At the ML-DFT (r2SCAN) level, CrSr₂N₃ (space group P-1, triclinic) shows a lattice vibrational free energy at 50 K of 63.3 meV/atom.
At the ML-r2SCAN+rVV10 level, CoGeTe3 (space group R-3) shows a lattice vibrational free energy at 50 K of 26.5 meV/atom.
According to ML-DFT (r2SCAN), Al₅NiSe₈ (space group C2, monoclinic) has a lattice vibrational free energy at 50 K of 36.3 meV/atom.
According to ML-DFT (r2SCAN), LuAl3O6 (space group Cmcm) has a lattice vibrational free energy at 50 K of 83.7 meV/atom.
At the ML-r2SCAN+rVV10 level, BiTeBr (space group P6₃mc, hexagonal) shows a lattice vibrational free energy at 50 K of 14.1 meV/atom.
At the ML-DFT (r2SCAN) level, V₂Ni₃O₈ (space group P-1, triclinic) shows a lattice vibrational free energy at 50 K of 72.7 meV/atom.
At the ML-DFT (r2SCAN) level, AgCa₂F₈ (space group Immm, orthorhombic) shows a lattice vibrational free energy at 50 K of 47.0 meV/atom.
According to ML-DFT (r2SCAN), Sn₁₆CrCa₄₇O₁₆ (space group I4/mmm, tetragonal) has a lattice vibrational free energy at 50 K of 34.8 meV/atom.
At the ML-r2SCAN+rVV10 level, Tl₂TeI₂Br₄ (space group I4/m, tetragonal) shows a lattice vibrational free energy at 50 K of 10.7 meV/atom.
At the ML-r2SCAN+rVV10 level, C₁₄H₁₂Mn₃N₂O₁₂ (space group P-1, triclinic) shows a lattice vibrational free energy at 50 K of 175.9 meV/atom.
At the ML-r2SCAN+rVV10 level, NaBS₂ (space group R-3m, rhombohedral) shows a lattice vibrational free energy at 50 K of 57.8 meV/atom.
At the ML-r2SCAN+U level, CaSr₄O₆ (space group R-3c, rhombohedral) shows a lattice vibrational free energy at 50 K of 45.1 meV/atom.